These calculated values have been blurred a little, so none is exact

monoclinic gallium sesquioxide, pair made of tin substituting for gallium and titanium substituting for gallium
functional: approximate HSE06 hybrid DFT
Eb for Sn(Ga)⁺ + Ti(Ga)⁰ ⇌ (Sn(Ga)–Ti(Ga))⁺ (positive if bound): 0.13 eV

c-diindium trioxide, pair made of carbon substituting for oxygen and zirconium substituting for indium
functional: approximate HSE06 hybrid DFT
remark: C_O–Zr_In(+2) has rearranged away from the named sites
Eb for C(O)²⁺ + Zr(In)⁺ + e⁻ ⇌ (C(O)–Zr(In))²⁺ (positive if bound): -0.39 eV

ordered Hf0.5Zr0.5O2 (space group Pc), pair made of tantalum substituting for hafnium and yttrium substituting for zirconium, modeled as an ordered alloy
functional: approximate HSE06 hybrid DFT
Eb for Ta(Hf)⁺ + Y(Zr)⁻ ⇌ (Ta(Hf)–Y(Zr))⁰ (positive if bound): 0.25 eV

4H-SiC (space group P63mc), Si on C's site next to interstitial F
functional: approximate HSE06 hybrid DFT
Eb for Si(C)⁰ + F(i)⁺ ⇌ (Si(C)–F(i))⁺ (positive if bound): 1.29 eV

corundum (aluminum(III) oxide), pair made of chlorine substituting for oxygen and zinc substituting for aluminum
functional: approximate HSE06 hybrid DFT
Eb for EF at midgap (positive if bound): 0.76 eV

monoclinic ZrO2 (space group P21/c), Mg on Zr's site next to Mg on Zr's site
functional: approximate HSE06 hybrid DFT
remark: the host may rearrange around Mg_Zr–Mg_Zr(0)
Eb for neutral pair from neutral constituents (positive if bound): 0.66 eV

monoclinic HfO2 (space group P21/c), Lu on Hf's site next to Sn on Hf's site
functional: approximate HSE06 hybrid DFT
Eb for Lu(Hf)⁰ + Sn(Hf)⁰ ⇌ (Lu(Hf)–Sn(Hf))⁰ (positive if bound): 0.01 eV

diamond cubic Si (space group Fd-3m), Au on Si's site next to Se on Si's site
functional: approximate HSE06 hybrid DFT
Eb for Au(Si)⁻ + Se(Si)⁰ ⇌ (Au(Si)–Se(Si))⁻ (positive if bound): 1.81 eV

wurtzite aluminium nitride, pair made of germanium substituting for aluminum and hafnium substituting for aluminum
functional: approximate HSE06 hybrid DFT
Eb for Ge(Al)⁻ + Hf(Al)⁰ ⇌ (Ge(Al)–Hf(Al))⁻ (positive if bound): 1.13 eV

wurtzite gallium mononitride, arsenic substituting for nitrogen
functional: approximate HSE06 hybrid DFT
(0/+) charge transition level above the VBM: 0.28 eV

α-quartz silicon(IV) oxide, pair made of arsenic substituting for silicon and magnesium substituting for silicon
functional: approximate HSE06 hybrid DFT
remark: As_Si–Mg_Si(-3) has rearranged away from the named sites; the host may rearrange around As_Si–Mg_Si(-3); As_Si–Mg_Si(-3) may not be converged
Eb for As(Si)⁻ + Mg(Si)²⁻ ⇌ (As(Si)–Mg(Si))³⁻ (positive if bound): -1.14 eV

MgO (space group Fm-3m), Al on Mg's site next to F on O's site
functional: approximate HSE06 hybrid DFT
Eb for Al(Mg)⁺ + F(O)⁺ + 2 e⁻ ⇌ (Al(Mg)–F(O))⁰ (positive if bound): 0.69 eV